Machine-learning estimates, not calculations

Calculations on titanium-vacancy-assisted migration of titanium-site lutetium in rutile TiO<sub>2</sub> (-5 charge state) with ML-HSE06 yield a migration barrier of 2.14 eV.

With ML-r²SCAN, we obtain for nitrogen interstitial migration in β-Ga<sub>2</sub>O<sub>3</sub> (-1 charge state) a migration barrier of 1.16 eV.

Calculations on niobium interstitial migration in zinc-blende CdTe (neutral) with surrogate HSE06 yield a migration barrier of 1.04 eV.

With ML-predicted r²SCAN, we obtain for carbon interstitial migration in zinc-blende ZnSe (neutral) a migration barrier of 1.06 eV.